Within ML-r2SCAN, monoclinic RbNb₂PTe₁₀ [No. 7] is found to have an elastic tensor component C12 of 10 GPa.